Compound; Space group; Theory; Remark; Result
NiFe₃Ta₂(AsSe₄)₆; P1; ML-r2SCAN+U; -; shear modulus 11 GPa
YGeNi; C2/m; ML-DFT-r2SCAN; -; formation energy -0.8 eV/atom
glassy 70.1ZrO₂–16.2Ta₂O₅–13.6Al₂O₃ (mol%); -; ML-DFT-r2SCAN; a learned potential made the glass; static dielectric constant 19
AuV gate electrode on Al₂O₃; -; ML-DFT-r2SCAN; "a learned potential made the glass; this method failed a lab check"; effective work function 4.4 eV